# Values estimated by a neural network for real and hypothetical materials (not first-principles results)

an ML model of the study of adsorption in HSE06 (starting from r2SCAN's structures) gives a (2 0 1) slab of Ti6MnGe [P-4m2, No. 115] an adsorption energy E_ads of OH calculated with the HSE06 hybrid functional of -2.4 eV.